Crystal & Symmetry & Functional & Result \\
\hline
CoZr16Br31 & P21/c & ML-r²SCAN+rVV10 & effective mass of a hole (m*$_h$) 4.8 m0 \\
ScTiFeCo3Al2 & R3m & ML-r²SCAN & effective mass of a hole (m*$_h$) 0.75 m0 \\
P$_{16}$H$_{12}$ClIO$_3$ & #2 & ML-r²SCAN+rVV10 & effective mass of a hole (m*$_h$) 5.0 m0 \\
CsGaHg$_2$Ge$_3$Cl$_3$ & #164 & ML-r²SCAN+rVV10 & effective mass of a hole (m*$_h$) 0.44 m0 \\
TlRuO$_4$ & #88 & ML-r²SCAN & effective mass of a hole (m*$_h$) 4.7 m0 \\
CrSn$_2$F$_6$ & #2 & ML-r²SCAN+U & effective mass of a hole (m*$_h$) 12.8 m0 \\
Ba$_2$PaNpO$_8$ & #10 & ML-r²SCAN & effective mass of a hole (m*$_h$) 2.28 m0 \\
Rb2CsBr3 & Pbcm & ML-r²SCAN & effective mass of a hole (m*$_h$) 4.4 m0 \\
C$_{26}$H$_{32}$F$_2$N$_4$NiO$_2$ & #2 & ML-r²SCAN+rVV10 & effective mass of a hole (m*$_h$) 17.3 m0 \\
Zn2Ni(BF4)2F6 & R-3 & ML-r²SCAN+rVV10 & effective mass of a hole (m*$_h$) 9.1 m0 \\
Ag$_3$TaSe$_4$ & #31 & ML-r²SCAN & effective mass of a hole (m*$_h$) 1.06 m0 \\
Ag$_2$InGaSeS$_3$ & #1 & ML-r²SCAN+rVV10 & effective mass of a hole (m*$_h$) 0.90 m0 \\
Ag2Ti(BO3)2 & C2/m & ML-r²SCAN & effective mass of a hole (m*$_h$) 2.09 m0 \\
CdRh$_2$Se$_4$ & #227 & ML-r²SCAN & effective mass of a hole (m*$_h$) 2.23 m0 \\
K$_5$NaO$_2$Cl$_2$ & #15 & ML-r²SCAN+rVV10 & effective mass of a hole (m*$_h$) 5.6 m0 \\
Cs₃F₂O₈Rb₃SSe & I4/mcm & ML-r²SCAN & effective mass of a hole (m*$_h$) 7.5 m0 \\
LaV$_3$O$_9$ & #20 & ML-r²SCAN & effective mass of a hole (m*$_h$) 6.0 m0 \\
RbHoP4O12 & P21/c & ML-r²SCAN & effective mass of a hole (m*$_h$) 20.8 m0 \\
Np4In4IN8Cl7 & P4mm & ML-r²SCAN+U & effective mass of a hole (m*$_h$) 3.4 m0 \\
Zn(BrO$_3$)$_2$ & #4 & ML-r²SCAN & effective mass of a hole (m*$_h$) 5.6 m0 \\
Ca3BN3 & C2/m & ML-r²SCAN & effective mass of a hole (m*$_h$) 1.54 m0 \\
Ba2LaRuO6 & Fm-3m & ML-r²SCAN & effective mass of a hole (m*$_h$) 2.70 m0 \\
ScGa$_{35}$N$_{36}$ & #156 & ML-r²SCAN & effective mass of a hole (m*$_h$) 1.85 m0 \\
Mg$_3$TeSe$_2$ & #160 & ML-HSE06 with spin-orbit coupling where it matters, averaged at 300 K, over all directions & ⟨m$_h$*⟩ (HSE06) 0.85 m0 \\